Calculated results with some random noise added

We ran approximate HSE06 on P on Si's site next to Zn on Si's site in diamond cubic Si (Fd-3m) and found that its binding energy (positive if they attract) (P_Si(+1) + Zn_Si(-2) → P_Si–Zn_Si(-1)) is 1.55 eV.